Learned estimates of DFT results for possibly hypothetical materials (not simulated directly)

[ML-r2SCAN meta-GGA] O₈Pa₃Pu(211) in Pm3̄m: electron work function = 2.76 eV